Estimates, from a fitted model

The ML-estimated relative permittivity of BaH₄MnO₆Sr, for what it's worth, is 13.3.
The ML-estimated Debye θ of Li₃Cr₃V₃O₁₇, for what it's worth, is 400 kelvin.
The ML-estimated atomic volume of La8Nb7Se22, for what it's worth, is 24 Å³.
The ML-estimated specific resistance of AgS₆Mo₆, for what it's worth, is 1439 μΩ cm.
The ML-estimated Debye θ of Ti(MnSn)₆, for what it's worth, is 280 kelvin.
The ML-estimated elastic constant c44 of AlCr3, for what it's worth, is 120 GPa.
The ML-estimated forbidden gap of Bi₀.₃₃Sb₁.₆₇Se₃, for what it's worth, is 1.02 eV.
The ML-estimated forbidden gap of Na₄Mg₂AgAsP₂, for what it's worth, is 1.90 eV.
The ML-estimated highest zone-center phonon frequency of HgSe0.94S0.06, for what it's worth, is 241 cm⁻¹.
The ML-estimated forbidden gap of I₂O, for what it's worth, is 1.84 eV.
The ML-estimated Debye θ of SrCu2Sb0.6As1.4, for what it's worth, is 227 kelvin.
The ML-estimated formation enthalpy of SrPNi₃F₁₃, for what it's worth, is -2.8 eV/atom.
The ML-estimated relative permittivity of AlGaF₆, for what it's worth, is 5.9.
The ML-estimated forbidden gap of AlAs₀.₉₉₆N₀.₀₀₄ (space group F4̄3m), for what it's worth, is 1.87 eV.
The ML-estimated formation enthalpy of Mn(SO₃)₂, for what it's worth, is -1.4 eV/atom.
The ML-estimated total thermal conductivity of Zr₀.₈₂Ti₀.₁₈CoSb, for what it's worth, is 11.0 W/(m K).